Approximate values from a learned model (not calculations).

| Formula | Method | Remark | Unrelaxed work of separation [J m-2] |
|---|---|---|---|
| film of crystalline HfNbN₂ on amorphous HfSiO₄ | ML-DFT (r2SCAN) | a learned potential made the glass | 0.69 |
| film of crystalline WZnN₂ on amorphous Al₂O₃ | ML-DFT (r2SCAN) | a learned potential made the glass | 1.64 |
| film of crystalline Ti₃ScN₄ on amorphous HfO₂, with 4.5 interfacial O atoms per nm² | ML-DFT (r2SCAN) | a learned potential made the glass | 4.76 |
| film of Mo₃Ti on amorphous HfO₂ | ML-DFT (r2SCAN) | a learned potential made the glass | 3.06 |
| Mn on amorphous HfSiO4 with 2 O/nm² between them | ML-DFT (r2SCAN) | a learned potential made the glass | 1.54 |
| AgCu on amorphous SiO2 | ML-DFT (r2SCAN) | a learned potential made the glass | 0.23 |
| crystalline RuTa on amorphous Al2O3 | ML-DFT (r2SCAN) | a learned potential made the glass | 3.14 |
| film of IrSb on amorphous HfSiO₄ | ML-DFT (r2SCAN) | a learned potential made the glass | 0.08 |
| WZr on amorphous ZrO2 | ML-DFT (r2SCAN) | a learned potential made the glass | 3.81 |
| CuN on amorphous HfO2 with 7 O/nm² between them | ML-DFT (r2SCAN) | a learned potential made the glass | 2.96 |
| film of Zn₃Cd on amorphous SiO₂ | ML-DFT (r2SCAN) | a learned potential made the glass | 0.12 |
| BaY on amorphous ZrO2 | ML-DFT (r2SCAN) | a learned potential made the glass | 3.31 |
| crystalline Ni3Al on amorphous ZrO2 | ML-DFT (r2SCAN) | a learned potential made the glass | 1.83 |
| film of crystalline AgRe on amorphous ZrO₂ | ML-DFT (r2SCAN) | a learned potential made the glass | 1.02 |
| film of FeTi on amorphous Al₂O₃ | ML-DFT (r2SCAN) | a learned potential made the glass | 3.17 |
| crystalline NbPd on amorphous ZrO2 with 4.5 O/nm² between them | ML-DFT (r2SCAN) | a learned potential made the glass | 3.43 |
| film of crystalline Zr₃AlN₄ on amorphous Al₂O₃, with 4.5 interfacial O atoms per nm² | ML-DFT (r2SCAN) | a learned potential made the glass | 4.58 |
| film of AgW on amorphous HfO₂ | ML-DFT (r2SCAN) | a learned potential made the glass | 0.85 |
| film of crystalline ReWC₂ on amorphous Al₂O₃, with 4.5 interfacial O atoms per nm² | ML-DFT (r2SCAN) | a learned potential made the glass | 2.31 |
| film of TiSi on amorphous HfSiO₄ | ML-DFT (r2SCAN) | a learned potential made the glass | 1.49 |
| film of crystalline Ru₃Al on amorphous ZrO₂ | ML-DFT (r2SCAN) | a learned potential made the glass | 1.95 |
| largely disordered PbRu on amorphous ZrO2 with 7 O/nm² between them | ML-DFT (r2SCAN) | a learned potential made the glass | 2.21 |
| film of ZrTl on amorphous SiO₂ | ML-DFT (r2SCAN) | a learned potential made the glass | 0.34 |
| crystalline W3MoN4 on amorphous Al2O3 with 2 O/nm² between them | ML-DFT (r2SCAN) | a learned potential made the glass | 2.35 |
| film of AgY on amorphous ZrO₂ | ML-DFT (r2SCAN) | a learned potential made the glass | 3.72 |
| film of largely disordered Y₃Tl on amorphous HfO₂ | ML-DFT (r2SCAN) | a learned potential made the glass | 3.98 |
| film of crystalline CrNb on amorphous Al₂O₃ | ML-DFT (r2SCAN) | a learned potential made the glass | 3.16 |
| film of crystalline Mo₃Be on amorphous HfO₂ | ML-DFT (r2SCAN) | a learned potential made the glass | 2.54 |
| film of CuMg on amorphous Al₂O₃ | ML-DFT (r2SCAN) | a learned potential made the glass | 1.68 |
| film of Co₃W on amorphous ZrO₂ | ML-DFT (r2SCAN) | a learned potential made the glass | 2.37 |
| Ir3Mo on amorphous HfSiO4 with 4.5 O/nm² between them | ML-DFT (r2SCAN) | a learned potential made the glass | 1.42 |
| film of Pd₃Ta on amorphous Al₂O₃ | ML-DFT (r2SCAN) | a learned potential made the glass | 1.30 |